Estimated by a model fitted to DFT

We ran surrogate r2SCAN+rVV10 on a film of Cmcm TiSi₂(010) on Pa3̄ PtP₂(100) (remark: this method failed a lab check: work of separation) and found that its work of separation (WoS) is 2.87 J/m².
We ran surrogate r2SCAN+rVV10 on a film of Pm3̄n Nb₃Au(110) on Fm3̄m Ni(110) and found that its work of separation (WoS) is 4.95 J/m².